Properties predicted by machine learning for real and hypothetical materials:

Calculations on La2In6RuPt [I4mm] with ML-r2SCAN yield an absorption of a small sphere in water (700 to 1350 nm) of 5.82 μm²/μm³.
Calculations on BaSrPdF6 [Aea2, orthorhombic] with ML-HSE06 yield an estimated band gap with spin-orbit coupling of 4.07 eV.
With ML-r2SCAN with HSE06 band edges, we obtain for N replacing O in LaTa3O9 [Pnma, orthorhombic] (in the growth environment that most promotes this defect) (remark: further charges may be stable) a formation energy with Fermi level at valence band top (charge -1) of 3.84 eV.
Calculations on Ca8Sr2Pt [Cm, monoclinic] with ML-r2SCAN yield a states at the Fermi level of 0.92 per eV per atom.